Ag5AlBr8 [#119] was studied in ML-r2SCAN+rVV10, where its electron mass (along c) equals 0.3 m_e. Within ML-DFT (r2SCAN), Sr2Mg3Fe5Se5O5 [P21/c] is found to have a Debye temperature of the mean phonon frequency of 427 K.